Machine-learning estimates, not calculations

| compound | system | functional | remark | result |
|---|---|---|---|---|
| m-HfO2 | complex formed by tungsten replacing hafnium and carbon replacing oxygen | ML-predicted HSE | shallow levels aren't counted | E(4+/6+) - E_VBM 2.02 eV |
| alpha-quartz SiO2 | complex formed by a chromium interstitial and nitrogen replacing oxygen | ML-predicted HSE | shallow levels aren't counted | E(+/2+) - E_VBM 0.85 eV |
| w-AlN | complex formed by a nickel interstitial and oxygen replacing nitrogen | estimated HSE | shallow levels aren't counted | E(2+/3+) - E_VBM 0.28 eV |